# Estimates from a network trained on simulations

ML-r2SCAN with HSE06 band edges run on ScWN3 (P21/m, no. 11), N self-interstitial (N_i) (remark: further charges may be stable) finished: acceptor ionization energy (0/−) = 1.80 eV
ML-DFT-HSE06 run on ordered K1.25Na0.75MoO4 (P1, no. 1), H interstitial (H_i) (remark: further charges may be stable) finished: acceptor ionization energy (0/−) = 4.99 eV
ML-r2SCAN with HSE06 band edges run on PtP2 (platinum diphosphide) (Pa-3, no. 205), Ge incorporated on the P sublattice (Ge_P) (remark: further charges may be stable) finished: acceptor ionization energy (0/−) = 0.00 eV
ML-DFT-HSE06 run on Si (silicon) (Fd-3m, no. 227), C interstitial (C_i) (remark: further charges may be stable) finished: acceptor ionization energy (0/−) = 0.97 eV
ML-DFT-HSE06 run on ordered ZnGe0.5Si0.5P2 (I-4, no. 82), Ni incorporated on the Zn sublattice (Ni_Zn) (remark: further charges may be stable) finished: acceptor ionization energy (0/−) = 1.04 eV
ML-DFT-HSE06 run on RbAgSe4 (P212121), Cl on Se's site (remark: further charges may be stable) finished: acceptor ionization energy (0/−) = 0.96 eV
ML-DFT-HSE06 run on CuMg2AlSe4 (I-42m, no. 121), F incorporated on the Se sublattice (F_Se) (remark: further charges may be stable) finished: acceptor ionization energy (0/−) = 2.14 eV
ML-r2SCAN with HSE06 band edges run on Ho4B6O15 (C2/c), N on O's site (remark: further charges may be stable; 4f levels left out) finished: acceptor ionization energy (0/−) = 2.27 eV